Estimates, from a fitted model

Columns: ML-estimated band gap [electron volts]; ML-estimated enthalpy of formation [eV/atom]; ML-estimated Debye temperature [K]; ML-estimated bulk modulus B [GPa]
RbSnCl0.06Br2.94 = 2.18 -1.33 135 15.4
Zn2N0.92Ni0.08Br = 3.18 -0.63 278 66
Eu2GeTe1.2S2.8 = 1.71 -1.53 212 39.8
P2S2O9 = 6.02 -1.76 382 24.1
strontium lead nitride (SrPbN2) = 0.98 -0.23 297 93
Cs2NaFe0.2Er0.8Cl6 = 3.65 -2.32 193 21.9
La2Co(SO)2 = 1.89 -2.60 311 88
BiSeNF6 = 4.16 -1.66 186 24.7
Hg2.9Mg0.1S2I2 = 2.19 -0.35 109 22.7
Cs4Zn0.06Hg0.94HSe4O0.5 = 1.78 -0.98 115 15.1
potassium yttrium palladium telluride (KYPd0.3Te1.7) = 0.99 -1.41 184 30.7
La0.8Nd1.2CoPtO6 = 1.60 -2.41 352 170
Y1.8Ga0.2SO2 = 4.33 -3.47 455 125
Lu3AuO6 = 2.75 -2.99 355 169
strontium calcium copper oxide (Sr1.96Ca0.04CuO3) = 1.48 -2.36 443 114
cesium hafnium tungsten oxide (CsHf0.2W1.8O6) = 3.40 -2.38 279 74